# ML estimates for possibly hypothetical materials (not calculations)

Tl4Ge5O12 in C2/c, (11-1) surface by ML-r2SCAN -> estimated surface bandgap E_g 2.94 eV
scheelite RaMoO4, (101) surface by ML-r2SCAN -> estimated surface bandgap E_g 4.42 eV
orthorhombic Ca3BAsO7 in Pnma, No. 62, (210) surface by ML-r²SCAN+rVV10 -> estimated surface bandgap E_g 3.30 eV
rhombohedral aluminum sulfide (Al2S3) in R-3c, No. 167, (10-11) surface by ML-r2SCAN -> estimated surface bandgap E_g 2.34 eV
rhombohedral nickel hexafluorosilicate (NiSiF6) in R-3, No. 148, (0001) surface by ML-r²SCAN+U -> estimated surface bandgap E_g 3.83 eV
monoclinic CsLiGa2Te2Se2 in P2, No. 3, (001) surface by ML-r2SCAN -> estimated surface bandgap E_g 1.95 eV
triclinic sodium stannate trihydrate (Na2Sn(OH)6) in P-1, No. 2, (111) surface by ML-r²SCAN+rVV10 -> estimated surface bandgap E_g 4.27 eV
orthorhombic ZnCaTe2 in Pmn21, No. 31, (110) surface by ML-r²SCAN+rVV10 -> estimated surface bandgap E_g 1.87 eV
orthorhombic SrBi2Te4 in Cmcm, No. 63, (001) surface by ML-r²SCAN+rVV10 -> estimated surface bandgap E_g 0.72 eV
orthorhombic Rb2VO(P2O7) in P212121, No. 19, (102) surface by ML-r²SCAN+U -> estimated surface bandgap E_g 1.34 eV
rhombohedral Pb3(BO3)2 in R-3, No. 148, (21-31) surface by ML-r2SCAN -> estimated surface bandgap E_g 3.20 eV
tetragonal BaCuTeF in P4/nmm, No. 129, (100) surface by ML-r2SCAN -> estimated surface bandgap E_g 1.22 eV
K3GdAs2Se8 in C2/c, (110) surface by ML-r²SCAN+rVV10 -> estimated surface bandgap E_g 0.95 eV
orthorhombic Cs2K3Re3Br13O4 in Imma, No. 74, (011) surface by ML-r²SCAN+rVV10 -> estimated surface bandgap E_g 0.51 eV
orthorhombic Mn2NbO7 in Pban, No. 50, (010) surface by ML-r²SCAN+U -> estimated surface bandgap E_g 0.51 eV
orthorhombic tin telluride (SnTe) in Pnma, No. 62, (011) surface by ML-r²SCAN+rVV10 -> estimated surface bandgap E_g 0.27 eV
tetragonal zinc sulfide (ZnS) in P4/nmm, No. 129, (102) surface by ML-r²SCAN+rVV10 -> estimated surface bandgap E_g 2.30 eV
tetragonal NiZn2BeO4 in I-42m, No. 121, (100) surface by ML-r2SCAN -> estimated surface bandgap E_g 1.27 eV
monoclinic iron(III) tantalate (FeTaO4) in P2/c, No. 13, (100) surface by ML-r2SCAN -> estimated surface bandgap E_g 2.26 eV
SeCl4 in P2/c, (101) surface by ML-r²SCAN+rVV10 -> estimated surface bandgap E_g 2.90 eV
orthorhombic CuTaS3 in Pnma, No. 62, (100) surface by ML-r2SCAN -> estimated surface bandgap E_g 0.43 eV
orthorhombic CdBa3S4 in Pmn21, No. 31, (100) surface by ML-r2SCAN -> estimated surface bandgap E_g 2.28 eV
Y4Ta2O11 in P-1, (001) surface by ML-r2SCAN -> estimated surface bandgap E_g 3.89 eV
monoclinic Bi2GeS5 in C2/c, No. 15, (11-1) surface by ML-r²SCAN+rVV10 -> estimated surface bandgap E_g 1.72 eV